Predictions of a model fitted to DFT for possibly hypothetical materials (not first-principles results)

| crystal | space group | theory | compression modulus [GPa] |
|---|---|---|---|
| orthorhombic SrCa₂WN₄ | Pmn2₁ | ML-r2SCAN | 84 |
| tetragonal MnNi₂AgN | P4/mmm | ML-PBEsol | 197 |